crystal	space group	case	theory	remark	result
monoclinic Mn7Mo4Ni4O24Sn	Cm	-	ML-r2SCAN+U	-	hole effective mass 7.6 mₑ
trigonal FeO2Zn(11-20) surface	P3m1	-	ML-r2SCAN+U	-	ionization potential 4.57 eV
monoclinic Ni3Sn4(100) contact on kesterite Cu2ZnGeTe4(001)	-	-	ML-r2SCAN+rVV10 with HSE06 band edges	this method failed a lab check	Φ_Bn 0.10 eV
triclinic C10H10O4Bi2	P-1	-	ML-r2SCAN+rVV10	-	electron band mass 2.03 mₑ
ErBi/AlGaAs2(110) interface	-	-	ML-r2SCAN with HSE06 band edges	this method failed a lab check; 4f levels left out	Φ_Bn 0.91 eV
Nb3In2	P4/mbm	(100) surface	ML-r2SCAN meta-GGA	-	work function 4.02 eV
orthorhombic Ca2MoNiO6(021) surface	Cmc2_1	from the bulk band edges	ML-r2SCAN meta-GGA	-	ionization potential 5.54 eV
tetragonal Al2AuY2(221) surface	P4/mbm	-	ML-r2SCAN meta-GGA	-	surface energy 1.32 J/m^2
orthorhombic Pa13Si3	Pmm2	-	ML-r2SCAN meta-GGA	-	shear modulus 51 GPa
PbP2Se6 homobilayer	-	-	ML-r2SCAN+rVV10	this method failed a lab check	W_sep 0.247 J/m^2
orthorhombic GdO6Sc3	Pnma	substitutional Nb impurity at the Sc site (NbSc)	ML-HSE06 hybrid DFT	further charges may be stable	(+1/0) level relative to the valence band maximum 4.29 eV
Mn3Ni24Ge5	R-3m	(10-14) surface	ML-r2SCAN meta-GGA	-	surface energy 2.12 J/m^2
non-crystalline InCaOx (In:Ca = 65:35)	-	-	ML-r2SCAN+rVV10	a learned potential made the glass	modulus of elasticity 92 GPa
orthorhombic AlBCdO4	Pnma	-	ML-r2SCAN meta-GGA	-	ε_inf 3.29
monoclinic Al2Be2GeNiO8	P2_1/c	-	ML-r2SCAN+U and HSE06	-	low-frequency dielectric constant 8.8
Ca4CuH6SeSO14	P-1	-	ML-r2SCAN and HSE06	-	low-frequency dielectric constant 7.7
monoclinic AlErGeIn3(10-3) surface	Pm	-	ML-RPBE	-	DFT-RPBE adsorption energy E_ads of H 0.00 eV
InxAl1−xAs (x = 0.375)/In0.3125Ga0.6875As0.875Sb0.125, (001) orientation, at the in-plane lattice constant of InP	-	-	ML-HSE06 with spin–orbit coupling	this method failed a lab check	valence band offset ΔE_v (positive if lower in In0.3125Ga0.6875As0.875Sb0.125) -0.46 eV
monoclinic GaHLaO10P3	C2	-	ML-HSE06 hybrid DFT	-	ε_inf 2.79
tetragonal Ba8O24Sb4Zr3	I4/mmm	-	ML-evGW0	-	estimated VBM–CBM gap 5.92 eV
orthorhombic Ho2SnTe4(100) surface	Pnma	-	ML-r2SCAN meta-GGA	4f levels left out	ionization potential 5.04 eV
TiC(110)–Pb(111) interface	-	-	ML-r2SCAN+rVV10	this method failed a lab check	ideal work of separation 2.14 J/m^2
V-terminated VB2(0001)–AgMg(110) interface	-	-	ML-r2SCAN+rVV10	this method failed a lab check	ideal work of separation 3.15 J/m^2
cubic Pd16Te7(310) surface	I-43m	-	ML-RPBE	-	RPBE adsorption energy of CH3 1.14 eV